Estimates, from a fitted model

# ML-estimated elastic constant C12 [GPa]; ML-estimated highest phonon frequency [cm⁻¹]
ZrC0.9O0.1: 110, 603
Ti3N4: 136, 735
Cu0.27Nb0.73O3Sr: 98, 839
Mo3Sn7: 76, 238
BiS: 32.2, 248
AgLiN0.04O4S0.96: 45.3, 1239
Rb2LuPt3: 41.6, 207
CsC: 6.7, 1692
K1.8Rb0.2PtBr6: 11.7, 250
NaNdGeS4: 23.7, 419
Se0.95Te0.05 (space group No. 225): 8.7, 251
Tb0.15In0.85Te0.99: 18.7, 162
Ru0.95Rh0.05: 188, 265
CeTe5.58Se0.62: 12.9, 185
HoNi2Ge2C: 108, 574
Sr0.99Sm0.01Cl2: 18.4, 188
Pt5SiB2: 200, 656
Pb3ZnNb2O9: 83, 798
WNbV: 177, 316
Na0.05Li0.95Cl: 21.3, 235